ML estimates (not calculations)

1. Ba<sub>2</sub>BeO<sub>3</sub> in C2/c, No. 15, temperature: 300: ML-DFT (r2SCAN) lattice contribution to the thermal conductivity at room temperature (directional average, single isotope per element, r2SCAN + BTE) 1.8 W/(m K)
2. Ba<sub>3</sub>Sr<sub>3</sub>Nb<sub>6</sub>Pb<sub>2</sub>O<sub>18</sub> in I-4m2, No. 119, (100) facet: ML-DFT (r2SCAN) work function φ 2.4 eV
3. NaVO(P<sub>2</sub>O<sub>7</sub>) in P2<sub>1</sub>/c, No. 14: ML-DFT (r2SCAN) shear modulus G 27 GPa
4. Mo<sub>3</sub>V gate electrode on HfSiO<sub>4</sub>: ML-DFT (r2SCAN) (remark: a learned potential made the glass) unrelaxed W<sub>ad</sub> 1.8 J/m^2
5. Li2TaSe4 in C2/m: ML-DFT (r2SCAN) Drude plasma frequency 2.7 eV
6. AlSb/In<sub>x</sub>Ga<sub>1−x</sub>P (x = 0.3125) on a (110) In<sub>0.125</sub>Ga<sub>0.875</sub>As substrate: ML-HSE06 + SOC (remark: this method failed a lab check) valence band offset E<sub>v</sub>(AlSb) − E<sub>v</sub>(In<sub>0.3125</sub>Ga<sub>0.6875</sub>P) 1.1 eV
7. GaPt on amorphous ZrO2: ML-DFT (r2SCAN) (remark: a learned potential made the glass; this method failed a lab check) EWF 4.2 eV
8. La<sub>6</sub>Ag<sub>2</sub>Al in Immm, No. 71: ML-DFT (r2SCAN) predicted band-gap energy 0.0 eV
9. hexagonal YSi<sub>2</sub>(10-11)/DyNiSb(110): ML-r2SCAN+rVV10 with HSE06 band edges (remark: this method failed a lab check; 4f levels left out) barrier height Φ<sub>Bn</sub> 0.1 eV
10. Cs<sub>2</sub>PdBr<sub>4</sub>I<sub>2</sub> in I4/mmm, No. 139: ML-r2SCAN+rVV10 CBM effective mass 0.3 m0
11. CaSnS2 in P21/m: ML-r2SCAN+rVV10 bulk modulus B 51 GPa
12. KLi<sub>6</sub>La<sub>4</sub>Ni<sub>8</sub>O<sub>24</sub> in Pmm2, No. 25: ML-DFT (r2SCAN) formation energy from the elements -2.0 eV/atom
13. amorphous hafnium-carbon-nitrogen-hydrogen (9 at.% Hf, 58 at.% C, 9 at.% N and 24 at.% H, 1.893 g/cm3): ML-r2SCAN+rVV10 (remark: a learned potential made the glass) formation energy per atom -0.1 eV/atom
14. GeTaO<sub>4</sub> in Cmcm, No. 63, W dopant on a Ta site: ML-hybrid DFT (HSE06) (remark: further charges may be stable) (+/0) thermodynamic transition level above the valence band edge 2.2 eV
15. Al<sub>x</sub>Ga<sub>1−x</sub>As (x = 0.8125)/In<sub>x</sub>Al<sub>1−x</sub>As (x = 0.5) on a (001) GaAs substrate: ML-HSE06 + SOC (remark: this method failed a lab check) conduction band offset E<sub>c</sub>(In<sub>0.5</sub>Al<sub>0.5</sub>As) − E<sub>c</sub>(Al<sub>0.8125</sub>Ga<sub>0.1875</sub>As) -0.1 eV
16. Mg5Zn6Te6S8 in Pnnm: ML-hybrid DFT (HSE06) predicted band-gap energy 1.7 eV
17. PdAl<sub>2</sub>S<sub>4</sub> in I4/m, No. 87, temperature: 300: ML-r2SCAN+rVV10 lattice contribution to the thermal conductivity at room temperature (directional average, single isotope per element, r2SCAN + BTE) 15 W/(m K)
18. ZnScN in Pbcm, No. 57, neutral N-site vacancy, N-rich limit: ML-DFT (r2SCAN) E<sub>f</sub> 3.5 eV
19. HfRu(110)/NiF<sub>2</sub>(100): ML-r2SCAN+rVV10 with HSE06 band edges (remark: this method failed a lab check) barrier height Φ<sub>Bn</sub> 2.5 eV
20. interface between Ta(110) and Al<sub>2</sub>SiO<sub>5</sub>(001): ML-r2SCAN+rVV10 with HSE06 band edges barrier height Φ<sub>Bn</sub> 3.0 eV
21. GeF<sub>4</sub> in Fdd2, No. 43, F-site vacancy: ML-DD-RSH-CAM (remark: further charges may be stable) (0/-) thermodynamic transition level above the valence band edge 8.7 eV
22. LaSbBi<sub>2</sub> in P4/mmm, No. 123: ML-r2SCAN+rVV10 bulk modulus B 62 GPa
23. single-layer phosphorene contacted by Re(0001): ML-r2SCAN+rVV10 work per unit area to rigidly separate the interface 3.8 J/m^2
24. RbMgF<sub>6</sub> in P-3m1, No. 164: ML-r2SCAN and HSE06 static dielectric constant 7